Estimates for ideal, clean interfaces

With ML-r²SCAN+rVV10, we obtain for the cubic Ag (110)/tetragonal InGaAs$_2$ (112) [zincblende (110)] interface (remark: this method failed a lab check: work of separation) a work of separation per unit area of 1.2 J m⁻².
With ML-r²SCAN+rVV10, we obtain for the rhombohedral Mo$_3$Te$_4$ (10$\bar{1}$1)/cubic HfC (100) interface a work of separation per unit area of 0.74 J m⁻².
Calculations on P63/mmc BN(0001) on Fm-3m K2PdCl6(111) with ML-r²SCAN+rVV10 yield a work of separation per unit area of 0.28 J m⁻².
With ML-r²SCAN+rVV10, we obtain for the triclinic Ca$_2$V$_2$O$_7$ (001)/trigonal SrGeTeO$_6$ (0001) interface a work of separation per unit area of 0.69 J m⁻².
Calculations on the cubic Pd$_{13}$Te$_3$ (111)/tetragonal NbRu (111) interface with ML-r²SCAN+rVV10 yield a work of separation per unit area of 4.81 J m⁻².
With ML-r²SCAN+rVV10, we obtain for the tetragonal Sn (101)/hexagonal MgB$_2$ (10$\bar{1}$1) interface a work of separation per unit area of 1.45 J m⁻².
Calculations on the orthorhombic Cr$_3$C (011)/hexagonal Zr (10$\bar{1}$0) interface with ML-r²SCAN+rVV10 yield a work of separation per unit area of 4.49 J m⁻².
Calculations on the orthorhombic Zn$_2$SnO$_4$ (100) [spinel (110)]/monoclinic BaBiO$_3$ (10$\bar{1}$) interface with ML-r²SCAN+rVV10 yield a work of separation per unit area of 1.99 J m⁻².